Estimates, from a fitted model

Columns: ML-estimated Debye temperature [K]; ML-estimated thermal conductivity [W/m·K]
Sm₀.₉Pr₀.₁Cr₀.₉₀₆As₃ (No. 194): 297, 2.2
Ag₅S₆Sr₂: 217, 0.62
La₂Pt₇: 236, 18
Cs₀.₀₄Rb₀.₉₆LaTe₄: 165, 0.9
Au₀.₉Ru₀.₁: 158, 34
Cr3IrSi: 437, 7.2
LuSn₆Mo₆: 357, 5.6
Pr2Ti2O7: 500, 1.8
CeSn₅Ir: 224, 13
Co5Ge2: 385, 14
Ce4Ta5Ge4O22: 380, 2.0
Ba₀.₂Sr₀.₈Co₂P₂: 357, 19
KIn₀.₉₉Ga₀.₀₁Si: 238, 3.0
GaTl₂AgIn₂Se₆: 154, 0.33
Ta₀.₉₄Nb₀.₀₆Cu₀.₀₃S₂: 249, 7.4
Ba₂Rh₃S₂: 239, 7.4
Nb0.8Hf0.2: 227, 21
MgIr₂Si₂: 339, 22
NbS₀.₂₉Te₁.₇₁: 186, 1.8
BaZrNi (F-43m): 173, 2.7
NbPd2Sn: 172, 11
VTaTi: 243, 16
Al₁.₀₁Co₀.₄₉Fe₀.₀₀₅Ni₀.₄₉₅: 537, 41
InCu₂Re: 269, 37